Neural-network predictions.

Q: What does ML-r2SCAN shifted to the HSE06 gap give for trigonal TaLiSeS6 (P-31c)?
A: The lowest photon energy with direct absorption coefficient α_dir ≥ 10 μm⁻¹ is 1.8 eV.

Task: estimate the ML-r2SCAN+U shifted to the HSE06 gap result for Ca8Ta5Fe3O25 (P21/c).
Answer: lowest photon energy with direct absorption coefficient α_dir ≥ 10 μm⁻¹ 4.3 eV

Q: What does ML-r2SCAN+rVV10 shifted to the HSE06 gap give for rhombohedral Li2KAsBr6 (R-3)?
A: The lowest photon energy with direct absorption coefficient α_dir ≥ 10 μm⁻¹ is 4.0 eV.

Task: estimate the ML-r2SCAN+rVV10 shifted to the HSE06 gap result for cubic ordered Cd0.25Zn0.75Te (P-43m).
Answer: lowest photon energy with direct absorption coefficient α_dir ≥ 10 μm⁻¹ 3.2 eV

Q: What does ML-r2SCAN+U shifted to the HSE06 gap give for triclinic Fe2CrV3P6O24 (P1)?
A: The lowest photon energy with direct absorption coefficient α_dir ≥ 10 μm⁻¹ is 2.6 eV.

Task: estimate the ML-r2SCAN shifted to the HSE06 gap result for orthorhombic CrBa3N4 (Pmn2_1).
Answer: lowest photon energy with direct absorption coefficient α_dir ≥ 10 μm⁻¹ 2.7 eV

Task: estimate the ML-r2SCAN shifted to the HSE06 gap result for Ta2SiO7 (Cccm).
Answer: lowest photon energy with direct absorption coefficient α_dir ≥ 10 μm⁻¹ 5.4 eV

Task: estimate the ML-r2SCAN+rVV10 shifted to the HSE06 gap result for orthorhombic In2La2RaSe7 (Pbam).
Answer: lowest photon energy with direct absorption coefficient α_dir ≥ 10 μm⁻¹ 2.9 eV

Task: estimate the ML-r2SCAN+rVV10 shifted to the HSE06 gap result for monoclinic CuBrCl2 (C2/m).
Answer: lowest photon energy with direct absorption coefficient α_dir ≥ 10 μm⁻¹ 1.8 eV

Q: What does ML-r2SCAN+rVV10 shifted to the HSE06 gap give for tetragonal TcFr2Br4Cl2 (I4/mmm)?
A: The lowest photon energy with direct absorption coefficient α_dir ≥ 10 μm⁻¹ is 3.1 eV.

Q: What does ML-r2SCAN+rVV10 shifted to the HSE06 gap give for trigonal Y3CeRb3Se8 (P3m1)?
A: The lowest photon energy with direct absorption coefficient α_dir ≥ 10 μm⁻¹ is 2.6 eV.

Task: estimate the ML-r2SCAN shifted to the HSE06 gap result for triclinic ThK2As2 (P1).
Answer: lowest photon energy with direct absorption coefficient α_dir ≥ 10 μm⁻¹ 2.2 eV

Task: estimate the ML-r2SCAN+rVV10 shifted to the HSE06 gap result for hexagonal HoCsO2 (P6_3/mmc).
Answer: lowest photon energy with direct absorption coefficient α_dir ≥ 10 μm⁻¹ 5.4 eV

Task: estimate the ML-r2SCAN shifted to the HSE06 gap result for TiFeRuSi (F-43m).
Answer: lowest photon energy with direct absorption coefficient α_dir ≥ 10 μm⁻¹ 2.1 eV

Q: What does ML-r2SCAN shifted to the HSE06 gap give for tetragonal Zr3Mg3SiB6O20 (P4_2/m)?
A: The lowest photon energy with direct absorption coefficient α_dir ≥ 10 μm⁻¹ is 6.5 eV.

Task: estimate the ML-r2SCAN+rVV10 shifted to the HSE06 gap result for orthorhombic In2YBa2IBr9 (Imm2).
Answer: lowest photon energy with direct absorption coefficient α_dir ≥ 10 μm⁻¹ 1.6 eV